Machine-learning estimates, not calculations

ML-predicted r2SCAN+rVV10 predicts that TeO<sub>3</sub>(01-12) [R-3c]/TlInTe<sub>2</sub>(110) [I4/mcm] has an ideal work of separation of 1.51 J/m².
ML-predicted r2SCAN+rVV10 predicts that Zr<sub>5</sub>Si<sub>3</sub>(0001) [P6<sub>3</sub>/mcm]/Hf<sub>5</sub>Si<sub>3</sub>(0001) [P6<sub>3</sub>/mcm] has an ideal work of separation of 4.66 J/m².